Estimates for ideal, clean interfaces

P63/mmc Zr(0001) on Pm-3m NiAl(110); estimated r²SCAN+rVV10; ideal work of separation 3.76 J/m^2
Pm-3m YMg(111) on R3m MoS2(0001); estimated r²SCAN+rVV10 (remark: this method failed a lab check: work of separation); ideal work of separation 1.47 J/m^2
Tc(10-10) [P6_3/mmc] with an ErAs(100) [Fm-3m] overlayer; estimated r²SCAN+rVV10; ideal work of separation 2.69 J/m^2
YF3(010) [Pnma] with a Nb3B2(110) [P4/mbm] overlayer; estimated r²SCAN+rVV10 (remark: this method failed a lab check: work of separation); ideal work of separation 1.06 J/m^2
TiH2(112) [I4/mmm] with a Pd4Se(001) [P-42_1c] overlayer; estimated r²SCAN+rVV10; ideal work of separation 3.32 J/m^2
Au(001) on top of rock salt-type NaF(110); estimated r²SCAN+rVV10 (remark: this method failed a lab check: a work of adhesion's change between two substrates); ideal work of separation 0.5 J/m^2
RuGe(100) [P2_13] with a Mo2C(111) [Pbcn] overlayer; estimated r²SCAN+rVV10 (remark: this method failed a lab check: work of separation); ideal work of separation 3.87 J/m^2
Pt2Ge(10-10) [P-62m] with an Ag(110) [Fm-3m] overlayer; estimated r²SCAN+rVV10; ideal work of separation 2.39 J/m^2
Cu2ZnGeS4(110) [I-42m] with a BeSe(110) [F-43m] overlayer; estimated r²SCAN+rVV10; ideal work of separation 0.74 J/m^2
NbAs(001) [I4_1md] with a CuAu(110) [P4/mmm] overlayer; estimated r²SCAN+rVV10; ideal work of separation 3.65 J/m^2
RaF2(111) [Fm-3m] with a K(111) [Im-3m] overlayer; estimated r²SCAN+rVV10 (remark: this method failed a lab check: work of separation); ideal work of separation 0.26 J/m^2
SmSF(001) [P4/nmm] with a SrTiO3(100) [Pm-3m] overlayer; estimated r²SCAN+rVV10; ideal work of separation 1.02 J/m^2
LaMg(110) [Pm-3m] with a Nb(110) [Im-3m] overlayer; estimated r²SCAN+rVV10; ideal work of separation 2.48 J/m^2
LiF(100) [Fm-3m] with a HfRu(110) [Pm-3m] overlayer; estimated r²SCAN+rVV10 (remark: this method failed a lab check: work of separation); ideal work of separation 0.55 J/m^2
CuI(100) [F-43m] with a Mg(0001) [P6_3/mmc] overlayer; estimated r²SCAN+rVV10 (remark: this method failed a lab check: work of separation); ideal work of separation 0.51 J/m^2
Sr2NBr(10-14) [R-3m] with a SrTiO3(110) [Pm-3m] overlayer; estimated r²SCAN+rVV10; ideal work of separation 0.67 J/m^2